rhombohedral B(OH)₃ in R3̄ by ML-r2SCAN => hole mass 9.0 m_e
orthorhombic Rb₂Si₂₆H₂₄O₉ in Iba2 by ML-HSE06 => estimated band gap 3.26 eV
BaB4O7 in Aem2 by ML-evGW0 => estimated band gap 10.56 eV
monoclinic CdGeSbAs in Cc by ML-r²SCAN+rVV10 => formation energy -0.05 eV per atom
PbTe(100)/ZrCoBi(110) heterojunction by ML-r²SCAN+rVV10 with HSE06 band edges => valence offset (film less substrate) -0.21 eV
tetragonal HfSiO₄ in I4₁/amd, N_{O} center, at the allowed chemical potentials that minimize its formation energy by ML-r²SCAN with HSE06 band edges (remark: further charges may be stable) => formation energy with Fermi level in mid gap 1.29 eV
KRb2Ag3Sb2 in R-3m by ML-r²SCAN+rVV10 => hole mass 0.76 m_e
Cu₃Au(111)–rock salt-type LiF(001) interface by ML-r²SCAN+rVV10 (remark: this method failed a lab check) => work of separation 0.37 J/m²
rhombohedral Sr₂PrTaO₆ (strontium praseodymium tantalum oxide) in R3̄m by ML-PBE0 (remark: without LO-TO splitting) => highest zone-center phonon 822 cm⁻¹
monolayer PtS2 on Cu(111) by ML-r²SCAN+rVV10 with HSE06 band edges (remark: this method failed a lab check) => electron barrier 1.02 eV
amorphous ZrSiSrOx (Zr:Si:Sr = 56:28:16) by ML-r2SCAN (remark: a learned potential made the glass) => static dielectric constant 14.7
Sn(101)/HfSe₂ monolayer junction by ML-r²SCAN+rVV10 => unrelaxed work of separation 0.39 J/m²
trigonal CdSb₂O₆ in P321, at 300 kelvin by ML-r²SCAN+U => isotopically pure lattice thermal conductivity 8.8 W/(m K)
amorphous Ti-Zr-Ta-O-N (cation ratio Ti:Zr:Ta = 72:18:10, N/(N+O) = 0.59) by ML-r²SCAN+rVV10 (remark: a learned potential made the glass) => Young's modulus 159 GPa
Ta5Sb4 on Ge(001) by ML-r²SCAN with HSE06 band edges (remark: this method failed a lab check) => electron barrier 0.63 eV
TiO₂(100) (P4₂/mnm)/ZnO(101̄0) heterojunction, fit 2 by ML-r²SCAN+rVV10 with HSE06 band edges => valence offset (film less substrate) -0.60 eV
trigonal CsAgThF₆ (cesium silver thorium fluoride) in P3̄1c by ML-r2SCAN => estimated band gap 3.62 eV
monoclinic Sc₇As₄Se₂S in C2/m by ML-r2SCAN => formation energy -1.79 eV per atom
RhSb4 in P21/c by ML-r²SCAN+rVV10 => formation energy -0.25 eV per atom
triclinic FrZnVAs₆O₁₈ in P1 by ML-r²SCAN+U => electron effective mass 6.3 electron masses
tetragonal Ac₄Cd₂SiGe₃ in P4mm by ML-r2SCAN => shear modulus 33.9 GPa
tetragonal Li₃AlN₂ (lithium aluminum nitride) in I4₁/amd by ML-r2SCAN => electron effective mass 0.49 electron masses
Lu2Ge2Se5O18 in Imm2 by ML-r²SCAN+rVV10 => formation energy -1.64 eV per atom
tetragonal TaAsPb₂O₇ in P4/mmm, (201)-oriented surface, from the bulk band edges by ML-r2SCAN => ionization energy 6.27 eV
Ti2Hf3ZrN6 in C2/m by ML-r2SCAN => shear modulus 171 GPa
orthorhombic Ir₃Pt₈ intermetallic in Pna2₁ by ML-r2SCAN => estimated band gap 0.00 eV
amorphous Sn-Bi-O-N (cation ratio Sn:Bi = 81:19, N/(N+O) = 0.53) by ML-r2SCAN (remark: a learned potential made the glass) => static dielectric constant 23.3
hexagonal K₃Pt₃Si₂Bi in P6̄2m by ML-r2SCAN => bulk modulus 51.1 GPa
Ti2Sb2Ni in Cmcm, (100) surface by ML-r2SCAN => work function 4.47 eV
tetragonal Y₂Nb₃Ge₃ (yttrium niobium germanide) in P4/nmm by ML-r2SCAN => estimated band gap 0.00 eV
monoclinic Al₇BP₈ in Cm, P_{Al} center by ML-HSE06 (remark: further charges may be stable) => transition level above valence band (+1/0) 1.50 eV
roterbärite (BiCuPdSe₃) by ML-r2SCAN => hole mass 1.07 m_e